Surrogate-model predictions

formula, method, remark, result
Sr3SiO(100) on a KH(110) substrate, ML-predicted r2SCAN+rVV10, -, interface separation energy 0.55 J/m^2
Ti2AlC(0001) on a Ga2Te5(100) substrate, ML-predicted r2SCAN+rVV10, this method failed a lab check: work of separation, interface separation energy 2.73 J/m^2
Pm-3m TbMg(111) on Fddd TiSi2(001), ML-predicted r2SCAN+rVV10, -, interface separation energy 2.45 J/m^2
NdMg2(100) on an YMg(100) substrate, ML-predicted r2SCAN+rVV10, -, interface separation energy 1.91 J/m^2
Pm-3m ErMg(111) on I4/mmm Sr2TiO4(001), ML-predicted r2SCAN+rVV10, this method failed a lab check: work of separation, interface separation energy 1.78 J/m^2
CuInS2(110) on a LaScO3(100) substrate, ML-predicted r2SCAN+rVV10, -, interface separation energy 1.13 J/m^2
BaB2Se6(001) on a Rb2Se(110) substrate, ML-predicted r2SCAN+rVV10, -, interface separation energy 0.32 J/m^2
V(110)/α-MoB-type MoB(112) interface, ML-predicted r2SCAN+rVV10, "this method has passed no lab check, and failed one on pairs that react", work of interfacial separation per unit area 5.38 J/m^2
CaF2(111) on a HfSe3(10-1) substrate, ML-predicted r2SCAN+rVV10, -, interface separation energy 0.44 J/m^2
HfSi2(010) on a tetragonal ZrO2(001) substrate, ML-predicted r2SCAN+rVV10, this method failed a lab check: work of separation, interface separation energy 2.51 J/m^2
KCl(100) on a ZnRh2O4(100) substrate, ML-predicted r2SCAN+rVV10, -, interface separation energy 0.96 J/m^2
PtGe(001) on a hexagonal NbN(10-10) substrate, ML-predicted r2SCAN+rVV10, -, interface separation energy 1.48 J/m^2
V3Sn(100) on an Y2Ge2O7(001) substrate, ML-predicted r2SCAN+rVV10, this method failed a lab check: work of separation, interface separation energy 2.42 J/m^2
Al(001)/fluorite-type SrF2(111) interface, ML-predicted r2SCAN+rVV10, this method failed a lab check: a work of adhesion's change between two substrates, work of interfacial separation per unit area 0.35 J/m^2
Nb(110) on a LaSe(100) substrate, ML-predicted r2SCAN+rVV10, -, interface separation energy 1.91 J/m^2
Hf2Ge(211) on an Ir3Si(110) substrate, ML-predicted r2SCAN+rVV10, -, interface separation energy 5.65 J/m^2
SrRuO3(010) on a BiI3(01-12) substrate, ML-predicted r2SCAN+rVV10, this method failed a lab check: work of separation, interface separation energy 0.95 J/m^2
Ti2AlN(10-10) on a MgB2(10-10) substrate, ML-predicted r2SCAN+rVV10, -, interface separation energy 3.38 J/m^2
Pm-3m MgAu(110) on Pnma Ca3AsN(100), ML-predicted r2SCAN+rVV10, this method failed a lab check: work of separation, interface separation energy 0.99 J/m^2
P63/mmc Mg(10-11) on P-6m2 TaN(10-10), ML-predicted r2SCAN+rVV10, -, interface separation energy 1.82 J/m^2
WC(10-10) on a CoB(210) substrate, ML-predicted r2SCAN+rVV10, -, interface separation energy 4.18 J/m^2
Ir(111)/andalusite-type Al2SiO5(101) interface, ML-predicted r2SCAN+rVV10, this method failed a lab check: a work of adhesion's change between two substrates, work of interfacial separation per unit area 0.93 J/m^2
HoAs(100) on a Ta5B6(010) substrate, ML-predicted r2SCAN+rVV10, -, interface separation energy 2.18 J/m^2
CuAu(101)/CuAl2-type W2B(101) interface, ML-predicted r2SCAN+rVV10, "this method has passed no lab check, and failed one on pairs that react", work of interfacial separation per unit area 3.55 J/m^2
orthorhombic CsPbBr3(010) on a TlBr(110) substrate, ML-predicted r2SCAN+rVV10, -, interface separation energy 0.37 J/m^2
Nb(110) on an YB12(111) substrate, ML-predicted r2SCAN+rVV10, -, interface separation energy 7 J/m^2
Ac(100) on a Ni3P(100) substrate, ML-predicted r2SCAN+rVV10, -, interface separation energy 3.09 J/m^2
Cu3Au(111) on TaN-ended Ta2N(−12−11) (ε-Fe2N structure), ML-predicted r2SCAN+rVV10, "this method has passed no lab check, and failed one on pairs that react", work of interfacial separation per unit area 3.21 J/m^2
In(110) on a K2O(110) substrate, ML-predicted r2SCAN+rVV10, this method failed a lab check: work of separation, interface separation energy 0.93 J/m^2
P63/mmc Dy(10-11) on R3m MoS2(0001), ML-predicted r2SCAN+rVV10, this method failed a lab check: work of separation, interface separation energy 1.71 J/m^2
RhTe(10-10) on a Ti5Al2C3(0001) substrate, ML-predicted r2SCAN+rVV10, -, interface separation energy 3.39 J/m^2
WTe2(001) on a ThN(111) substrate, ML-predicted r2SCAN+rVV10, -, interface separation energy 1.88 J/m^2